These calculated values have been blurred a little, so none is exact.

Approximate HSE06 puts the energy to move the impurity from the Si0.25Ge0.75 interior to the germanium interior for substitutional Tl on Ge or Si sites at the Ge/Si0.25Ge0.75(001) interface (1.59×10¹⁴ per cm²) (remark: the alloy is an ordered stand-in) at about -0.1 eV.
The approximate r2SCAN impurity energy difference (In0.25Ga0.75As bulk minus GaAs bulk) for an interstitial fluorine atom at the interface of In0.25Ga0.75As grown on (001)-oriented GaAs (1.56×10¹⁴ per cm²) is -0.2 eV.
Method: approximate r2SCAN; property: impurity energy difference (In0.25Ga0.75As bulk minus GaAs bulk); structure: the In0.25Ga0.75As/GaAs(001) heterojunction with an interfacial O_As defect (1.56×10¹⁴ per cm²); value: about -0.4 eV.
Using approximate r2SCAN, we find that the impurity energy difference (Al0.5Ga0.5As bulk minus GaAs bulk) for an interstitial fluorine atom at the interface of Al0.5Ga0.5As grown on (001)-oriented GaAs (1.56×10¹⁴ per cm²) is about -0.8 eV.
Result for Pb_Ge or Pb_Si at the Ge/Si(111) interface (1.95×10¹⁴ per cm²), approximate HSE06 level, E(impurity in Ge) − E(impurity in Si): 0.3 eV.
Approximate HSE06 puts the dopant energy difference (Si0.5Ge0.5 interior minus Ge interior) for substitutional Bi on Ge or Si sites at the Si0.5Ge0.5/Ge(001) interface (1.55×10¹⁴ per cm²) (remark: the alloy is an ordered stand-in) at -0.14 eV.
Density functional theory with approximate r2SCAN puts the E(impurity in Ge) − E(impurity in Si) for Cu as an interstitial at the interface of Ge on Si(110) (1.59×10¹⁴ per cm²) (remark: another sort of site lies lower) at about 0.44 eV.
For reference, the approximate r2SCAN impurity energy difference (In0.5Ga0.5P bulk minus GaAs bulk) for Mn substituting for Ga or In at the In0.5Ga0.5P/GaAs(001) interface (1.56×10¹⁴ per cm²) is -0.14 eV.
What does approximate r2SCAN give for the impurity energy difference (AlN bulk minus GaN bulk) of Cu as an interstitial at the interface of AlN on GaN(0001) (2.85×10¹⁴ per cm²)? 0.73 eV.
For the impurity energy difference (Al0.5Ga0.5As bulk minus GaAs bulk) of the Al0.5Ga0.5As/GaAs(001) heterojunction with an interfacial Bi_As defect (1.56×10¹⁴ per cm²), approximate r2SCAN yields 0.2 eV.
Next is Si0.5Ge0.5 on (001) Si with Tl substitution for either Ge or Si at the interface (1.69×10¹⁴ per cm²) (remark: the alloy is an ordered stand-in), where approximate HSE06 puts the dopant energy difference (Si0.5Ge0.5 interior minus Si interior) at -0.34 eV.
Modelling the Al0.25Ga0.75N/GaN(0001) heterojunction with an interfacial C_N defect (2.85×10¹⁴ per cm²) with approximate r2SCAN, one finds that the impurity energy difference (Al0.25Ga0.75N bulk minus GaN bulk) is 0.4 eV.
Method: approximate r2SCAN; property: E(impurity in Ge) − E(impurity in Si); structure: Pb_Ge or Pb_Si at the Ge/Si(111) interface (1.95×10¹⁴ per cm²); value: 0.02 eV.
For the impurity energy difference (Al0.25Ga0.75N bulk minus GaN bulk) for Ge substituting for Al or Ga at the Al0.25Ga0.75N/GaN(0001) interface (2.85×10¹⁴ per cm²), the approximate HSE06 value is 0.07 eV.
